Machine-learning estimates, not calculations

At the estimated r2SCAN+rVV10 level, C2/m Nb6C5(110) on top of Pm-3m CoGa(111) shows an ideal work of separation (W_sep) of 4.89 J m⁻². At the estimated r2SCAN+rVV10 level, Pm-3n W(111) on top of P6/mmm YSi2(11-20) shows an ideal work of separation (W_sep) of 4.29 J m⁻². At the estimated r2SCAN+rVV10 level, Pm-3m FeCo(110) on top of Cmcm YGe3(010) shows an ideal work of separation (W_sep) of 3.89 J m⁻². At the estimated r2SCAN+rVV10 level, Fm-3m TiN(100) on top of I-42d CuPN2(101) (remark: this method failed a lab check: work of separation) shows an ideal work of separation (W_sep) of 2.07 J m⁻². According to estimated r2SCAN+rVV10, Fm-3m Mg2Sn(111) on top of R-3m TlBiS2(0001) has an ideal work of separation (W_sep) of 0.33 J m⁻². At the estimated r2SCAN+rVV10 level, Cmcm TaB(010) on top of F-43m GaSb(110) (remark: this method failed a lab check: work of separation) shows an ideal work of separation (W_sep) of 3.21 J m⁻². At the estimated r2SCAN+rVV10 level, P-421c Pd4S(100) on Pnma NaMgF3(101) (remark: this method failed a lab check: work of separation) shows an ideal work of separation (W_sep) of 0.75 J m⁻². According to estimated r2SCAN+rVV10, I4/mmm Ba2HfS4(101) on top of P-3m1 BaMg2Bi2(0001) has an ideal work of separation (W_sep) of 0.8 J m⁻². According to estimated r2SCAN+rVV10, Im-3m W(100) on top of P6_3/mmc Pm(0001) has an ideal work of separation (W_sep) of 3.56 J m⁻². According to estimated r2SCAN+rVV10, P6_3/mmc Be(10-10) on top of I4_1/a BaMoO4(101) (remark: this method failed a lab check: work of separation) has an ideal work of separation (W_sep) of 1.01 J m⁻². At the estimated r2SCAN+rVV10 level, the Sn(100)/YTaO4(−111) interface (remark: this method failed a lab check: a work of adhesion's change between two substrates) shows a separation work of 0.4 J m⁻². At the estimated r2SCAN+rVV10 level, Pm-3m ZrRu(110) on top of Pnma LaScO3(100) (remark: this method failed a lab check: work of separation) shows an ideal work of separation (W_sep) of 2.2 J m⁻². At the estimated r2SCAN+rVV10 level, Pm-3m YbIn(110) on top of F-43m YNiSb(100) (remark: this method failed a lab check: work of separation) shows an ideal work of separation (W_sep) of 1.87 J m⁻². At the estimated r2SCAN+rVV10 level, Pa-3 CuS2(100) on top of Fm-3m LaS(100) shows an ideal work of separation (W_sep) of 2.18 J m⁻². According to estimated r2SCAN+rVV10, Pnma SrCO3(001) on I-42d CuGaS2(101) has an ideal work of separation (W_sep) of 0.48 J m⁻². At the estimated r2SCAN+rVV10 level, I-43m Li3NbO4(110) on top of P-4m2 InGaAs2(100) [zincblende (110)] shows an ideal work of separation (W_sep) of 0.57 J m⁻². At the estimated r2SCAN+rVV10 level, R-3m RbErO2(0001) on top of C2/m MgV2O6(001) shows an ideal work of separation (W_sep) of 0.31 J m⁻². At the estimated r2SCAN+rVV10 level, Pm-3m CuAu3(111) on top of C2/c Nb2O5(100) (remark: this method failed a lab check: work of separation) shows an ideal work of separation (W_sep) of 0.89 J m⁻². According to estimated r2SCAN+rVV10, Pm-3m Pd3Sn(111) on P63/mmc Cr2AlC(0001) has an ideal work of separation (W_sep) of 4.29 J m⁻². According to estimated r2SCAN+rVV10, P41212 SiO2(100) on Fm-3m SrCl2(110) has an ideal work of separation (W_sep) of 1.77 J m⁻². According to estimated r2SCAN+rVV10, P4/mbm Ta3B2(111) on top of P6/mmm LaZn5(10-10) has an ideal work of separation (W_sep) of 3.85 J m⁻². At the estimated r2SCAN+rVV10 level, the Os(0001)/CaZrO3(001) interface (remark: this method failed a lab check: a work of adhesion's change between two substrates) shows a separation work of 1.66 J m⁻². According to estimated r2SCAN+rVV10, I4/mcm Cr5B3(101) on top of Fm-3m Cu(100) has an ideal work of separation (W_sep) of 3.97 J m⁻². According to estimated r2SCAN+rVV10, Fm-3m NiSi2(110) on top of Fd-3m PrPt2(100) has an ideal work of separation (W_sep) of 2.93 J m⁻². According to estimated r2SCAN+rVV10, Fm-3m Rh(111) on P6/mmm HfB2(10-11) has an ideal work of separation (W_sep) of 4.76 J m⁻². According to estimated r2SCAN+rVV10, Pm-3m TmMg(100) on top of R-3m BaTiF6(10-10) (remark: this method failed a lab check: work of separation) has an ideal work of separation (W_sep) of 2.1 J m⁻². At the estimated r2SCAN+rVV10 level, P63/mcm Ti5Si3(0001) on Pmn21 TaIrTe4(001) shows an ideal work of separation (W_sep) of 1.68 J m⁻². According to estimated r2SCAN+rVV10, I4_1md TaAs(103) on top of P-3m1 AgScSe2(10-10) (remark: this method failed a lab check: work of separation) has an ideal work of separation (W_sep) of 0.65 J m⁻². At the estimated r2SCAN+rVV10 level, F-43m SiC(100) on top of P4_2/mnm FeGa3(001) shows an ideal work of separation (W_sep) of 4.17 J m⁻². According to estimated r2SCAN+rVV10, Cr(110) on Al-ended Ti2AlN(0001) (211 MAX structure) (remark: this method has passed no lab check, and failed one on pairs that react) has a separation work of 3.74 J m⁻². According to estimated r2SCAN+rVV10, P-3m1 Ni2In3(01-11) on top of C2/m CuAl(11-2) has an ideal work of separation (W_sep) of 2.25 J m⁻². According to estimated r2SCAN+rVV10, the Al(001)/TaN-terminated tungsten carbide-type TaN(10−11) interface (remark: this method has passed no lab check, and failed one on pairs that react) has a separation work of 3.03 J m⁻².